Estimates, from a fitted model

Columns: ML-estimated elastic constant C44 [GPa]; ML-estimated thermal conductivity λ [W/m·K]
Ti1.33Ni0.67: 49.1 3.6
R-3m B2.51Ir10.49: 123 32
Cs2KBiBr6: 6.7 0.31
scandium bromide: 6.5 1.7
TbS0.3Se0.7F: 46.0 2.6
Se0.73Te0.27: 24.0 1.4
CsCdI3: 4.89 0.34
CePt4Ge8: 45.5 5.3
ZnHF: 17.7 4.0
potassium calcium fluoride: 20.5 4.4
Cd0.74Fe0.18Ba0.08Ga2O3.8N0.2: 58 3.7
PTi3: 78 5.0
Na2Y3Cd8As9: 24.7 1.9
Au0.9Co0.1: 44.4 66
F2: 1.66 2.3
Mg3Sc2Ge3O12: 77 4.7